Estimated by a model fitted to DFT

When P4/nmm ZrS(001) on Fm-3m TiN(100) is calculated with ML-predicted r2SCAN+rVV10, the work of separation is 0.85 J/m².